- a-SiO2/a-HfO2 interface with Y–Pm oxide interlayer (cation ratio 75:25): ML-r2SCAN (remark: a learned potential made the glass; this method failed a lab check; the HfO2 is largely crystalline) threshold-voltage change (ΔV_TH) -0.435 V
- amorphous Ta41Sr31Al28 oxide: ML-r2SCAN with HSE06's shift (remark: a learned potential made the glass; this method failed a lab check) estimated optical band gap E_g from the Tauc plot 5.20 eV